NiGe(001) [Pnma] on Rb2HgO2(001) [I4/mmm]; ML-r2SCAN+rVV10 with HSE06 band edges (remark: this method failed a lab check); Schottky barrier to the valence band: 1.64 eV
ZrAl3(101) [I4/mmm] on BaO2(110) [I4/mmm]; ML-r2SCAN+rVV10 with HSE06 band edges (remark: this method failed a lab check); Schottky barrier to the valence band: 2.73 eV
Pt(110) [Fm-3m] on ZrS3(001) [P21/m]; ML-r2SCAN+rVV10 with HSE06 band edges (remark: this method failed a lab check); Schottky barrier to the valence band: 1.64 eV
TaB2(10-11) [P6/mmm] on Ca2PI(0001) [R-3m]; ML-r2SCAN+rVV10 with HSE06 band edges (remark: this method failed a lab check); Schottky barrier to the valence band: 1.38 eV
ZrGe2(010) [Cmcm] on CaIn2P2(0001) [P63/mmc]; ML-r2SCAN+rVV10 with HSE06 band edges (remark: this method failed a lab check); Schottky barrier to the valence band: 0.04 eV
MnPt(001) [P4/mmm] on CeO2(111) [Fm-3m]; ML-r2SCAN+rVV10 with HSE06 band edges (remark: this method failed a lab check); Schottky barrier to the valence band: 2.71 eV
P-3m1 Ta2C(0001) on Pnma CuSbS2(001); ML-r2SCAN+rVV10 with HSE06 band edges (remark: this method failed a lab check); Schottky barrier to the valence band: 0.93 eV
PrHg(100) [Pm-3m] on TlAlF4(001) [P4/mmm]; ML-r2SCAN+rVV10 with HSE06 band edges (remark: this method failed a lab check; 4f levels left out); Schottky barrier to the valence band: 4.47 eV
Bi(01-12) [R-3m] on PbBrF(001) [P4/nmm]; ML-r2SCAN+rVV10 with HSE06 band edges (remark: this method failed a lab check); Schottky barrier to the valence band: 3.31 eV
Al(100) [Fm-3m] on SiB3(110) [Imma]; ML-r2SCAN+rVV10 with HSE06 band edges (remark: this method failed a lab check); Schottky barrier to the valence band: 1.31 eV
Pt(111) [Fm-3m] on SiC2N4(100) [Pn-3m]; ML-r2SCAN+rVV10 with HSE06 band edges (remark: this method failed a lab check); Schottky barrier to the valence band: 1.90 eV
P6/mmm ThNi2(10-10) on Cm B4C(010); ML-r2SCAN+rVV10 with HSE06 band edges (remark: this method failed a lab check); Schottky barrier to the valence band: 1.53 eV
P63/mmc NbSe2(0001) on I4/mmm Ba4As2O(101); ML-r2SCAN+rVV10 with HSE06 band edges (remark: this method failed a lab check); Schottky barrier to the valence band: 0.09 eV
Ti2AlN(0001) [P63/mmc] on BaZnF4(010) [Cmc21]; ML-r2SCAN+rVV10 with HSE06 band edges (remark: this method failed a lab check); Schottky barrier to the valence band: 6.33 eV
P63/mmc Be(0001) on Fm-3m RbBr(100); ML-r2SCAN+rVV10 with HSE06 band edges (remark: this method failed a lab check); Schottky barrier to the valence band: 1.70 eV
I4/mmm La2BiO2(101) on P63/m AcBr3(11-20); ML-r2SCAN+rVV10 with HSE06 band edges (remark: this method failed a lab check); Schottky barrier to the valence band: 4.51 eV